Surrogate-model predictions

According to surrogate DFT-HSE06, Na on Zr's site next to Nb on Zr's site in monoclinic ZrO2 (P21/c) has a pairing energy (positive = bound) for (Na_Zr–Nb_Zr)⁰ formed from Na_Zr⁻ + Nb_Zr⁺ of 0.38 eV.
At the ML-predicted DFT-HSE06 level, substitutional Sb on the Ga site adjacent to the Li interstitial in monoclinic gallium sesquioxide shows a pairing energy (positive = bound) for (Sb_Ga–Liᵢ)⁺ formed from Sb_Ga⁰ + Liᵢ⁺ of 0.17 eV.
According to ML-estimated DFT-HSE06, substitutional As on the O site adjacent to interstitial Zr in hafnium zirconate (HfZrO₄) (Pc, No. 7) (alloy with ordered site occupancy) has a pairing energy (positive = bound) for (As_O–Zrᵢ)⁰ formed from As_O⁻ + Zrᵢ⁺ of 0.89 eV.
According to ML-DFT-HSE06, substitutional C on the O site adjacent to substitutional P on the O site in hexagonal germanium(IV) oxide has a pairing energy (positive = bound) for Fermi level in the middle of the gap of 3.16 eV.
According to ML-predicted DFT-HSE06, substitutional Li on the Al site adjacent to substitutional Sb on the Al site in wurtzite aluminium nitride (P6₃mc, No. 186) has a pairing energy (positive = bound) for (Li_Al–Sb_Al)²⁻ formed from Li_Al²⁻ + Sb_Al⁰ of 0.39 eV.
According to surrogate DFT-HSE06, substitutional Nb on the Si site adjacent to substitutional Re on the Si site in α-quartz silicon(IV) oxide has a pairing energy (positive = bound) for (Nb_Si–Re_Si)⁻ formed from Nb_Si⁻ + Re_Si⁰ of 1.29 eV.
According to estimated DFT-HSE06, substitutional Be on the Ga site adjacent to substitutional Si on the N site in hexagonal gallium mononitride has a pairing energy (positive = bound) for (Be_Ga–Si_N)⁻ formed from Be_Ga⁻ + Si_N⁰ of 0.77 eV.
At the ML-predicted DFT-HSE06 level, Sc on a lattice site adjacent to the Ni interstitial in diamond cubic elemental silicon (Fd3̄m, No. 227) shows a pairing energy (positive = bound) for Fermi level at the conduction band minimum of 0.24 eV.
At the ML-predicted DFT-HSE06 level, Ga on a lattice site adjacent to Mg on a lattice site in carbon (C) (Fd3̄m, No. 227) shows a pairing energy (positive = bound) for (Ga_C–Mg_C)²⁺ formed from Ga_C⁺ + Mg_C⁺ of 4.7 eV.
According to ML-estimated DFT-HSE06, Bi on Ge's site next to a vacancy of Ge in diamond-cubic Ge (Fd-3m) has a pairing energy (positive = bound) for (Bi_Ge–V_Ge)³⁻ formed from Bi_Ge⁺ + V_Ge⁴⁻ of 1.75 eV.
According to ML-estimated DFT-HSE06, substitutional Te on the O site adjacent to an O monovacancy in cubic diindium trioxide has a pairing energy (positive = bound) for neutral pair from neutral constituents of 0.8 eV.
According to estimated DFT-HSE06, substitutional Ge on the Zn site adjacent to the Li interstitial in zinc-blende ZnSe (F4̄3m, No. 216) has a pairing energy (positive = bound) for Fermi level at the valence band maximum of -0.81 eV.
At the ML-estimated DFT-HSE06 level, Te on O's site next to a vacancy of La in hexagonal La2O3 (P-3m1) shows a pairing energy (positive = bound) for neutral pair from neutral constituents of 5 eV.
At the ML-predicted DFT-HSE06 level, substitutional C on the Hf site adjacent to substitutional Nb on the Hf site in hafnium(IV) silicate (HfSiO₄) (I4₁/amd, No. 141) shows a pairing energy (positive = bound) for (C_Hf–Nb_Hf)⁵⁻ formed from C_Hf⁴⁻ + Nb_Hf⁻ of -0.07 eV.
At the surrogate DFT-HSE06 level, substitutional Si on the O site adjacent to the H interstitial in tetragonal strontium titanium trioxide shows a pairing energy (positive = bound) for (Si_O–Hᵢ)⁷⁺ formed from Si_O⁶⁺ + Hᵢ⁺ of 0.15 eV.
At the ML-estimated DFT-HSE06 level, Ti on W's site next to interstitial Fe in 2H-WS2 (P63/mmc) shows a pairing energy (positive = bound) for (Ti_W–Feᵢ)⁻ formed from Ti_W²⁻ + Feᵢ⁺ of 1.26 eV.